Machine-learning estimates for known or invented materials (not calculations):

Compound  Space group  Functional  Remark  Result
BaTaNbO$_{6}$  P-3  ML-r2SCAN  -  r2SCAN high-frequency relative permittivity 3.80
I4/mcm Ta2Ni(110) on I-4 BAsO4(100)  -  ML-r2SCAN+rVV10 with HSE06 band edges  this method failed a lab check  n-type Schottky barrier 1.77 eV